1. DyYCuS2O4(201) in Cm: an ML model of the study of adsorption in HSE06+D4 (starting from r²SCAN+rVV10's structures) ΔE_ads(CO) at the HSE06-D4 level -0.77 eV